Surrogate-model predictions

- Ta2Si(112)/YOF(0001) interface: ML-predicted r2SCAN+rVV10 (remark: this method failed a lab check: work of separation) work of separation W_sep 0.8 J m-2
- NdMg2(110)/InP(110) interface: ML-predicted r2SCAN+rVV10 (remark: this method failed a lab check: work of separation) work of separation W_sep 1.98 J m-2